Machine-learning estimates, not calculations

θ-Al2O3 in C2/m, S on the O sublattice and the Hf-on-Al substitution side by side; ML-estimated HSE06 (remark: shallow levels aren't counted); position of the +3/+1 level above the VBM 0.79 eV
wurtzite GaN in P63mc, complex of a La_Ga substitution and yttrium at a gallium site; ML-HSE06 (remark: shallow levels aren't counted); E(+1/0) − E_VBM 0.23 eV
monoclinic ZrO2 in P21/c, C on O's site next to Ni on Zr's site; ML-predicted HSE06 (remark: shallow levels aren't counted); ε(0/-2) referenced to the valence band edge 3.76 eV
low quartz (SiO2), 1NN complex of the C_i defect with Zr on the Si sublattice; ML-estimated HSE06 (remark: shallow levels aren't counted); transition level above valence band (0/-1) 5.23 eV
3C-SiC, Be_i-Cl_i complex; ML-estimated HSE06 (remark: shallow levels aren't counted); thermodynamic charge transition level (+3/+1) from the valence band 0.92 eV
wurtzite ZnO in P63mc, interstitial cobalt beside substitutional gallium on the zinc sublattice; ML-predicted HSE06 (remark: shallow levels aren't counted); +3/+2 charge-state transition energy above the VBM 0.74 eV
monoclinic HfO2, complex of Fe substituting for Hf and substitutional Ta on the Hf sublattice; estimated HSE06 (remark: shallow levels aren't counted); thermodynamic -2/-3 level above the valence band 5.58 eV
bixbyite In2O3 in Ia-3, Re on In's site next to a vacancy of O; estimated HSE06 (remark: shallow levels aren't counted); energy of the +6/+5 transition above the valence band top 0.69 eV
silicon, nearest-neighbor pair of a F_i interstitial and a Cl atom occupying a Si site; surrogate HSE06 (remark: shallow levels aren't counted); (+1/0) level measured from the valence band maximum 0.9 eV
C in Fd-3m, 1NN complex of a single Sn atom replacing C with the Ga_C substitutional defect; ML-HSE06 (remark: shallow levels aren't counted); transition level above valence band (+1/0) 3.11 eV
cubic BAs in F-43m, Ag on B's site next to Sb on B's site; ML-HSE06 (remark: shallow levels aren't counted); +1/0 ionization level above the VBM 0.62 eV
HfZrO4 in Pc, Al on Hf's site next to a vacancy of Hf, an ordered alloy; ML-predicted HSE06 (remark: shallow levels aren't counted); transition level above valence band (0/-1) 1.22 eV
hexagonal BN, 1NN complex of the N_B substitutional defect with As at a site normally held by N; ML-HSE06 (remark: shallow levels aren't counted); 0/-1 thermodynamic level (from VBM) 4.4 eV
wurtzite AlN in P63mc, Ca on Al's site next to Ta on Al's site; surrogate HSE06 (remark: shallow levels aren't counted); transition level for +1/0 relative to the VBM 4.08 eV
InGaZnO4 in P2/m, Ga on Zn's site next to W on In's site, an ordered alloy; ML-predicted HSE06 (remark: shallow levels aren't counted); +3/+2 charge-state transition energy above the VBM 2.31 eV
rock-salt MgO, Sc at a Mg site beside an I atom occupying an O site; surrogate HSE06 (remark: shallow levels aren't counted); transition level above valence band (+1/0) 5.53 eV